Task: estimate the ML-r2SCAN meta-GGA result for CoZn₃Ba₄ (space group Pmm2, No. 25).
Answer: shear modulus 8 GPa

Q: What does ML-r2SCAN meta-GGA give for TiLaLiO₄ (space group P-43m, No. 215)?
A: The shear modulus is 45 GPa.

Q: What does ML-r2SCAN meta-GGA give for DyAl(PO4)2 (space group C2/m)?
A: The shear modulus is 78 GPa.

Task: estimate the ML-r²SCAN+rVV10 result for Al5As3S3 (space group P21).
Answer: shear modulus 32 GPa

Task: estimate the ML-r²SCAN+rVV10 result for Ag₃RbK₂Se₃ (space group P-1, No. 2).
Answer: shear modulus 13 GPa

Q: What does ML-r2SCAN meta-GGA give for HgLi₂GeTe₄ (space group I-42m, No. 121)?
A: The shear modulus is 12 GPa.

Task: estimate the ML-r2SCAN meta-GGA result for Zn₈Cu₉Y₂ (space group R-3m, No. 166).
Answer: shear modulus 51 GPa

Q: What does ML-r2SCAN meta-GGA give for Ca7Zn4AgHg4O16 (space group Pm)?
A: The shear modulus is 29 GPa.

Task: estimate the ML-r2SCAN meta-GGA result for Ni2LuSbO6 (space group R3).
Answer: shear modulus 82 GPa

Q: What does ML-r²SCAN+rVV10 give for Ga₂SnAu₃RbTe₆ (space group P3, No. 143)?
A: The shear modulus is 12 GPa.

Task: estimate the ML-r2SCAN meta-GGA result for RhCoLu₂ (space group P2₁/m, No. 11).
Answer: shear modulus 37 GPa

Q: What does ML-r2SCAN meta-GGA give for ammonium azide (space group Pmna, No. 53)?
A: The shear modulus is 10 GPa.

Task: estimate the ML-r2SCAN meta-GGA result for Ti₄V₂P₆W₃ (space group P-6m2, No. 187).
Answer: shear modulus 115 GPa

Q: What does ML-r2SCAN meta-GGA give for Al2Fe6Si3W (space group P4/mmm)?
A: The shear modulus is 159 GPa.

Task: estimate the ML-DFT-LDA result for Li₂Sr₅Ge₉B₄ (space group P2₁/c, No. 14).
Answer: shear modulus 38 GPa

Q: What does ML-r2SCAN meta-GGA give for HfScAs₂IrPd (space group P4mm, No. 99)?
A: The shear modulus is 55 GPa.

Q: What does ML-r2SCAN meta-GGA give for CuZnY₃Si₄ (space group P2₁2₁2, No. 18)?
A: The shear modulus is 66 GPa.

Task: estimate the ML-r2SCAN meta-GGA result for NbSnSe₂ (space group P-6m2, No. 187).
Answer: shear modulus 26 GPa

Task: estimate the ML-r2SCAN meta-GGA result for Sc16Mn4Ga3Pd27 (space group P4/mmm).
Answer: shear modulus 39 GPa

Q: What does ML-r²SCAN+rVV10 give for IrSr₃Ba (space group Cmc2₁, No. 36)?
A: The shear modulus is 9 GPa.

Task: estimate the ML-r2SCAN meta-GGA result for Cr₂ZnGeS₆ (space group P2₁/c, No. 14).
Answer: shear modulus 35 GPa

Q: What does ML-r2SCAN meta-GGA give for Mo₂HfC₃ (space group P-3m1, No. 164)?
A: The shear modulus is 206 GPa.

Task: estimate the ML-r2SCAN meta-GGA result for KZr2(PO4)3 (space group P-1).
Answer: shear modulus 41 GPa

Task: estimate the ML-r2SCAN meta-GGA result for ScPdYSe₃ (space group P2₁/m, No. 11).
Answer: shear modulus 27 GPa

Task: estimate the ML-r2SCAN meta-GGA result for Mg₆SAsN₂ (space group Fm-3m, No. 225).
Answer: shear modulus 58 GPa

Task: estimate the ML-r²SCAN+rVV10 result for CdAl2Se4 (space group Pc).
Answer: shear modulus 20 GPa

Q: What does ML-r²SCAN+rVV10 give for SrAgSb2 (space group R-3)?
A: The shear modulus is 18 GPa.

Task: estimate the ML-r2SCAN meta-GGA result for Ag₂Zn₆Mg₁₈La₇ (space group P4/m, No. 83).
Answer: shear modulus 23 GPa

Q: What does ML-DFT (PBEsol) give for Ni5ZnSb (space group P4/mmm)?
A: The shear modulus is 62 GPa.

Task: estimate the ML-r2SCAN meta-GGA result for K₂AsS₃ (space group C2/m, No. 12).
Answer: shear modulus 8 GPa

Task: estimate the ML-r2SCAN meta-GGA result for Hf6VAl5 (space group P2/m).
Answer: shear modulus 59 GPa

Task: estimate the ML-r2SCAN meta-GGA result for Sn₂Pd₅ (space group Ibam, No. 72).
Answer: shear modulus 33 GPa